Output of a DFT surrogate for materials that may not exist

- tetragonal LaRhFe6 (P4/mmm, no. 123): ML-r²SCAN minimum unscreened plasma energy over polarizations 3.45 eV
- tetragonal ScPt9Zn2 (P4/mmm, no. 123): ML-r²SCAN imaginary part of the interband dielectric function at 5 eV 6.77